Machine-learning estimates, not calculations

Crystal	Theory	Remark	Work of separation [J/m²]
Pmmn Cu3Al(100) on a P3121 GeO2(01-11) substrate	ML-predicted r2SCAN+rVV10	this method failed a lab check: work of separation	2.32
Cmcm AgCuS(010) on Pm-3m ScF3(100)	ML-predicted r2SCAN+rVV10	-	0.6
Pm-3m TmMg(100) on P4/nmm BiOF(001)	ML-predicted r2SCAN+rVV10	this method failed a lab check: work of separation	2.49
Pm-3m TbZn(100) on a Pnma IrGe(011) substrate	ML-predicted r2SCAN+rVV10	-	3.61